Machine-learning estimates, not calculations

formula & symmetry & system & functional & remark & result \\
\hline
bixbyite Y2O3 & - & single F interstitial and the Mg-on-Y substitution side by side & ML-predicted HSE06 & shallow levels aren't counted & transition level above valence band (-1/-2) 1.76 eV \\
HfZrO4 & Pc & Cu-on-Hf substitution immediately neighbouring Sb at a site normally held by Zr, an ordered alloy & ML-predicted HSE06 & shallow levels aren't counted & ε(+1/0) − E_V 0.77 eV \\
wurtzite ZnO & - & complex of one Si atom in place of a host O atom and Y at a site normally held by Zn at nearest-neighbour separation & ML-estimated HSE06 & - & binding energy for Si_O(0) + Y_Zn(+1) → Si_O–Y_Zn(+1) 0.03 eV \\
β-Ga2O3 & - & In occupying one Ga site paired with the W-on-Ga substitution at nearest-neighbour distance & ML-HSE06 & shallow levels aren't counted & ε(+2/+1) − E_V 2.38 eV \\
α-Al2O3 & - & 1NN complex of a single Sc atom replacing Al with N at an interstitial site & estimated HSE06 & - & neutral-state association energy 0.4 eV \\
hexagonal La2O3 & - & single I atom replacing O in the first coordination shell of the O_i defect & surrogate HSE06 & - & complex binding energy for total charge +3 0.99 eV \\
HfO2 & - & Be_Hf + V_Hf complex [-6], polar orthorhombic & ML-estimated r2SCAN & - & hopping barrier for long-range diffusion 1.83 eV \\
4H-SiC & P63mc & N in place of one Si atom paired with Sc on the Si site & ML-predicted HSE06 & - & binding energy for all-neutral constituents 2.58 eV \\
ceria (CeO2) & - & interstitial K atom and a single Ti atom replacing Ce on neighbouring sites & ML-predicted HSE06 & - & energy released by the reaction Ti_Ce(-1) + K_i(+1) → Ti_Ce–K_i(0) 0.72 eV \\
diamond & - & B_C-Ga_C pair & ML-estimated HSE06 & - & fixed-charge binding energy for B_C(-1) + Ga_C(+1) + h⁺ → B_C–Ga_C(+1) 2.49 eV \\
cubic BN & - & complex of a Br_N substitution and substitutional Sc on the B sublattice & ML-estimated HSE06 & - & complex binding energy, Br_N(+1) + Sc_B(0) → Br_N–Sc_B(+1) 0.52 eV \\
bixbyite scandium oxide & - & diffusion of interstitial vanadium, q = 0 & ML-estimated r2SCAN & - & migration barrier 1.76 eV \\
wurtzite GaN & P63mc & interstitial Cl next to interstitial Cu & ML-HSE06 & - & binding energy in the neutral charge state 1.69 eV \\
InGaAs2 & P-4m2 & Pd migration by the interstitial mechanism, ordered zinc-blende, charge +1 & ML-predicted r2SCAN & - & migration barrier 0.28 eV \\
InGaZnO4 & P2/m & nearest-neighbor pair of the Ga vacancy and Mn in place of one Zn atom, an ordered alloy & ML-predicted HSE06 & - & reaction energy gain for Mn_Zn(+2) + v_Ga(0) → Mn_Zn–v_Ga(+2) 0.68 eV \\
m-ZrO2 & - & Cl_O-Mn_Zr complex & estimated HSE06 & shallow levels aren't counted & energy of the -1/-2 transition above the valence band top 4.85 eV \\
quartz-type GeO2 & - & B occupying one Ge site directly beside W substituting for Ge & ML-HSE06 & shallow levels aren't counted & transition level below conduction band (0/-1) 1.19 eV \\
zinc-blende GaP & F-43m & Li_Ga-V_P pair & estimated HSE06 & shallow levels aren't counted & ε(-1/-2) referenced to the valence band edge 1.88 eV \\
zinc-blende AlAs & F-43m & interstitial Li paired with a Na atom at an interstitial site & ML-estimated HSE06 & shallow levels aren't counted & transition level above valence band (+2/0) 1.95 eV \\
wurtzite AlN & - & nearest-neighbour pair of H at an interstitial site and Fe substituting for Al & ML-predicted HSE06 & - & energy gain upon Fe_Al(-1) + H_i(+1) → Fe_Al–H_i(0) 1.68 eV \\
ZnS & - & +1 state of substitutional As on the Zn sublattice diffusing with a Zn vacancy, zinc-blende & ML-predicted r2SCAN & - & activation energy for migration 2.18 eV \\
SiO2 & - & As on interstitial sites carrying total charge +3, α-quartz & ML-predicted HSE06 & - & migration barrier 0.61 eV \\
zinc-blende SiGe & - & vacancy of Si next to interstitial Co, an ordered alloy & ML-estimated HSE06 & - & binding energy for all-neutral constituents 1.88 eV \\
tetragonal rutile SnO2 & - & Mo_Sn substitutional defect immediately neighbouring interstitial Sn & ML-HSE06 & - & binding energy of the complex formed via Mo_Sn(0) + Sn_i(+2) + e⁻ → Mo_Sn–Sn_i(+1) 1.4 eV \\
Cu2O & Pn-3m & Si substituting for O beside substitutional Al on the Cu sublattice & ML-estimated HSE06 & - & pair binding energy (Al_Cu(+1) + Si_O(0) → Al_Cu–Si_O(+1)) 0.18 eV \\
bulk 2H-MoS2 & - & Al occupying one Mo site as a nearest neighbour of one Ta atom in place of a host Mo atom & surrogate HSE06 & - & energy gain upon Al_Mo(-2) + Ta_Mo(-1) → Al_Mo–Ta_Mo(-3) -0.86 eV \\
zinc-blende GaAs & - & interstitial oxygen beside substitutional nitrogen on the arsenic sublattice & ML-HSE06 & - & reaction energy gain for N_As(0) + O_i(0) → N_As–O_i(0) 0.57 eV \\
rhombohedral LaAlO3 & - & Ca_La-Nb_La complex & ML-estimated HSE06 & shallow levels aren't counted & (-1/-2) level measured from the valence band maximum 5.11 eV \\
zinc-blende InP & - & Ca_In-Zn_In complex & estimated HSE06 & - & charge-conserving binding energy for Ca_In(-1) + Zn_In(-1) + h⁺ → Ca_In–Zn_In(-1) 0.03 eV \\
beta-Si3N4 & P63/m & Y substituting for Si and B on the Si sublattice side by side & estimated HSE06 & shallow levels aren't counted & -1/-2 thermodynamic level (from VBM) 2.04 eV \\
Y3Al5O12 & - & In in interstitial configuration in charge state +1, garnet & ML-HSE06 & - & migration barrier 0.78 eV \\
B1 MgO & - & Cl substituting for O paired with interstitial Na & ML-HSE06 & - & binding energy for E_F pinned at the valence band's top -0.32 eV \\